Approximate values from a learned model (not calculations).

Calculations on Ge5P4Si15Sn8 in R3, rhombohedral (temperature: 300) with ML-r2SCAN+D4 yield a mean κ_lat at room temperature with no phonon–isotope scattering (r2SCAN phonon BTE) of 22 W/(m K).
Calculations on the (110) surface plane of Ba2PdAg3Sn4 intermetallic in P-4m2, tetragonal with ML-DFT-r2SCAN yield an electron work function of 3.5 eV.
Calculations on an orthorhombic CuTe(001)/zircon-type ZrSiO4(110) stack with ML-r2SCAN+rVV10 with HSE06 band edges (remark: this method failed a lab check) yield an n-type barrier height of 2.0 eV.
Calculations on the cobalt iron boride Co9FeB6 in I4/m, tetragonal with ML-DFT-r2SCAN yield a G-modulus of 128 GPa.
Calculations on v_O^{0} in B3O11Ti3 in Pn-3, cubic (O-rich growth conditions) with ML-DFT-r2SCAN yield a formation energy E_f of 0.1 eV.
Calculations on the interface of SrSnO3 with K0.5Ag0.5Ta0.75Sb0.25O3, coherently strained to (001)-oriented CaZrO3 with an ML model of a dielectric-dependent hybrid + spin-orbit coupling (remark: this method failed a lab check) yield a conduction band offset E_c(K0.5Ag0.5Ta0.75Sb0.25O3) − E_c(SrSnO3) of 0.0 eV.
With ML-r2SCAN+rVV10 with HSE06 band edges, we obtain for CuPd(110) on CaO(110) (rock salt structure) an n-type barrier height of 2.6 eV.
With ML-DFT-HSE06, we obtain for WPt2Zn intermetallic in P4/mmm, tetragonal an estimated E_g of 0.0 eV.
Calculations on BGdS3 in Pna21, orthorhombic with ML-r2SCAN and r2SCAN+rVV10 yield a clamped-ion dielectric permittivity ε(∞) of 6.1.
With ML-DFT-HSE06, we obtain for La8Na8O3S9Se4 in Fmmm, orthorhombic an estimated E_g of 2.7 eV.
Calculations on amorphous Y75Al6Si19 (at.%) with ML-DFT-r2SCAN (remark: a learned potential made the glass) yield a mass density (ρ) of 4.4 g/cm³.
Calculations on amorphous Sc16In8Te39Se37 (at.%) with ML-r2SCAN with HSE06's shift (remark: a learned potential made the glass; this method failed a lab check) yield an estimated optical band gap (Tauc) of 1.0 eV.
With ML-DFT-r2SCAN, we obtain for Mg2CoGa3 intermetallic in Cmcm, orthorhombic a formation energy from the elements of -0.2 eV per atom.
With ML-DFT-r2SCAN, we obtain for the (11-22) surface plane of barium lanthanum germanide BaLaGe6 in P-6m2, hexagonal an electron work function of 3.6 eV.
Calculations on In0.1875Ga0.8125As0.1875Sb0.8125/In0.75Al0.25As on InAs(110) with ML-HSE06 + spin-orbit coupling (remark: this method failed a lab check) yield a valence band offset E_v(In0.1875Ga0.8125As0.1875Sb0.8125) − E_v(In0.75Al0.25As) of 0.6 eV.
Calculations on SiGe(001) covered by Sc5Pb3 with ML-DFT-r2SCAN yield an interface energy of -0.2 J/m².
With ML-DFT-r2SCAN, we obtain for v_Sc^{0} in scandium nickel germanide Sc3NiGe3 in C2/m, monoclinic (Sc-rich growth conditions) a formation energy E_f of 3.1 eV.
Calculations on cubic InSb(110) on a monoclinic Al2O3(100) substrate with ML-r2SCAN+rVV10 (remark: this method failed a lab check) yield a work of separation W_sep of 0.2 J/m².
Calculations on SrSn0.25Ti0.75O3/NaTaO3 on GdScO3(001) with an ML model of a dielectric-dependent hybrid + spin-orbit coupling (remark: this method failed a lab check) yield a conduction band offset E_c(NaTaO3) − E_c(SrSn0.25Ti0.75O3) of 0.2 eV.
Calculations on Eu_Sr in strontium hafnium nitride SrHfN2 in R-3m, rhombohedral with ML-r2SCAN with HSE06 band edges (remark: further charges may be stable) yield a (+1/0) level relative to the valence band maximum of 0.8 eV.
With ML-r2SCAN+rVV10, we obtain for amorphous Ag83Pb17 oxide (remark: a learned potential made the glass) an energy of formation from the elements of -0.6 eV per atom.
With ML-r2SCAN+rVV10 with HSE06 band edges, we obtain for orthorhombic Ag3PS4(100)/rhombohedral SrNiF6(10-10) a valence band offset E_v(Ag3PS4) − E_v(SrNiF6) of 3.0 eV.
With ML-r2SCAN+U, we obtain for CsZrCr6P6O34 in P-3m1 a G-modulus of 30 GPa.
Calculations on the (110) surface of RuSe2 in Pa-3 (from the bulk band edges) with ML-DFT-HSE06 yield an ionization potential (IP) of 5.9 eV.